Estimated by a model fitted to DFT

| Compound | Symmetry | Case | Method | Result |
|---|---|---|---|---|
| m-hafnium dioxide | - | Cr$_{i}$-Hf$_{i}$ | surrogate HSE06 hybrid DFT | E$_{bind}$ for Fermi level at the host's own trapped hole's level (isolated defects minus complex) -2.87 eV |
| h-boron nitride | P6$_3$/mmc | As$_{B}$-C$_{B}$ | ML-predicted HSE06 hybrid DFT | E$_{bind}$ for (As$_{B}$–C$_{B}$)$^{0}$ from As$_{B}^{0}$ + C$_{B}^{0}$ (isolated defects minus complex) 0.42 eV |
| 2H-tungsten disulphide | - | Cd$_{W}$-O$_{i}$ | ML-predicted HSE06 hybrid DFT | E$_{bind}$ for neutral pair from neutral constituents (isolated defects minus complex) 0.54 eV |
| monoclinic zirconium oxide | - | Sb$_{Zr}$-V$_{O}$ | ML-predicted HSE06 hybrid DFT | E$_{bind}$ for (Sb$_{Zr}$–V$_{O}$)$^{+1}$ from Sb$_{Zr}^{-1}$ + V$_{O}^{+2}$ (isolated defects minus complex) 1.49 eV |
| CuAu-I ordered In$_{0.5}$Ga$_{0.5}$As | - | Re$_{Ga}$-Ni$_{i}$, modeled as an ordered alloy | surrogate HSE06 hybrid DFT | E$_{bind}$ for (Re$_{Ga}$–Ni$_{i}$)$^{0}$ from Re$_{Ga}^{0}$ + Ni$_{i}^{0}$ (isolated defects minus complex) 0.29 eV |
| 4H-carborundum | - | Be$_{Si}$-N$_{i}$ | surrogate HSE06 hybrid DFT | E$_{bind}$ for (Be$_{Si}$–N$_{i}$)$^{0}$ from Be$_{Si}^{-1}$ + N$_{i}^{+1}$ (isolated defects minus complex) 2.85 eV |
| anatase titania | I4$_1$/amd | C$_{i}$-C$_{i}$ | ML-estimated HSE06 hybrid DFT | E$_{bind}$ for (C$_{i}$–C$_{i}$)$^{+6}$ from C$_{i}^{+2}$ + C$_{i}^{+4}$ (isolated defects minus complex) -0.01 eV |
| monoclinic ordered Hf$_{0.5}$Zr$_{0.5}$O$_2$ | Pc | La$_{Zr}$-P$_{Zr}$, modeled as an ordered alloy | ML-HSE06 hybrid DFT | E$_{bind}$ for (La$_{Zr}$–P$_{Zr}$)$^{-4}$ from La$_{Zr}^{-1}$ + P$_{Zr}^{-3}$ (isolated defects minus complex) 0.05 eV |